# Neural-network predictions

(1 1 1)-oriented Pt9CuGa2 surface [P4/mmm] by ML-r²SCAN => work function 5.08 eV
Ta2Co on 4H-SiC(0001) by ML-r²SCAN => interface energy 1.73 J/m²
amorphous Ti0.52Mg0.48O1.52 by ML-r2SCAN+rVV10 (remark: a learned potential made the glass) => density 3.60 g/cm³
amorphous Al0.63Hf0.23Y0.14O1.615 by ML-r2SCAN with HSE06's shift (remark: a learned potential made the glass; this method failed a lab check) => predicted Tauc gap 5.87 eV
face-centered cubic nickel, isolated Ir solute atom by ML-r²SCAN => heat of solution from its element 0.13 eV
amorphous Ba62In21Sb17 by ML-r2SCAN+rVV10 (remark: a learned potential made the glass) => Young's modulus 22.8 GPa
Ac2ZrO5 [C2/c] by ML-GW (G0W0@r2SCAN) => predicted band gap 5.52 eV
(1 0 0)-oriented Li3TaSe2S2 surface [Pmn21] by ML-r2SCAN+rVV10 => surface energy 0.33 J/m2
Zn2HfO4 [C2/m], O interstitial, at the defect's most favorable μ limit by ML-r2SCAN with HSE06 band edges (remark: further charges may be stable) => formation energy with Fermi level in mid gap 2.27 eV
PdSn/AlGaN2 (0001) by ML-r²SCAN => interface energy 1.70 J/m²
titanium (0001)/tetragonal zirconia-type zirconia (001) by ML-r2SCAN+rVV10 (remark: this method failed a lab check) => work of separation 3.14 J/m²
Ga8BiAs7 [F-43m] by ML-r2SCAN, quasi-harmonic to first order => mean linear thermal expansion at 300 K by r2SCAN 7.1 10⁻⁶/K
amorphous Hf59Ge37Ba4 oxide by ML-r2SCAN+rVV10 (remark: a learned potential made the glass) => formation energy -2.96 eV/atom
indium tantalate (010) [P2/c] with a LiTa3O8 (110) [C2/c] overlayer, lattice match 2 by ML-r2SCAN+rVV10 (remark: this method failed a lab check) => work of separation 1.26 J/m²
Ta impurity in Al at T = 400 K by ML-r²SCAN => free energy of segregation to grain boundaries -0.33 eV
zinc metasilicate [Pnma] by ML-r2SCAN+U => formation energy -2.38 eV/atom